Formula & Symmetry & Case & Functional & Remark & Result \\
\hline
amorphous Si69Zr21Sr10 oxynitride with 50% N & - & - & ML-r2SCAN+rVV10 & a learned potential made the glass & Young's modulus 130 GPa \\
orthorhombic Ag3PS4 & Pmn21 & substitutional Cd impurity at the Ag site (Cd_{Ag}), in the growth that favours it most & ML-r2SCAN with HSE06 band edges & further charges may be stable & formation energy with Fermi level in mid gap 0.75 eV \\
triclinic KBaP3O9·3H2O & P-1 & - & ML-r2SCANh & without LO-TO splitting & top optical phonon 3632 cm-1 \\
junction between Hg0.25Mg0.75S0.0625Se0.9375 and In0.5Al0.4375Ga0.0625P0.8125Sb0.1875 grown on Zn0.1875Mg0.8125Se(110) & - & - & ML-HSE06 with spin–orbit coupling & this method failed a lab check & electron barrier from the first layer into the second 0.43 eV \\